Machine-learning estimates, not calculations

At the ML-r²SCAN+rVV10 level, an InSb (111)B/CaMg₂Bi₂ (0001) stack shows a W_sep of 0.97 J m-2.

At the ML-r²SCAN+rVV10 level, P63/mmc Sr(0001) on P42/mnm RuO2(101) shows a W_sep of 2.78 J m-2.

According to ML-r²SCAN+rVV10, the interface between CuPd (110) and SrO-terminated SrTiO₃ (001) (remark: this method failed a lab check: a work of adhesion's change between two substrates) has a W_sep of 1.04 J m-2.

At the ML-r²SCAN+rVV10 level, a NiAs (101̄1)/HfS₃ (001) stack (remark: this method failed a lab check: work of separation) shows a W_sep of 0.87 J m-2.